Estimated by a model fitted to DFT

compound	method	work of separation (WoS) [J m⁻²]
W2C(101)/YAg(100)	ML-predicted r2SCAN+rVV10	4.16
P-6m2 NbN(10-12) on P63/mmc Hf(10-11)	ML-predicted r2SCAN+rVV10	4.92
CaAgP(10-10)/hexagonal CdS(10-10)	ML-predicted r2SCAN+rVV10	1.51
I4/mcm Mo2B(211) on Fm-3m Ag(100)	ML-predicted r2SCAN+rVV10	2.59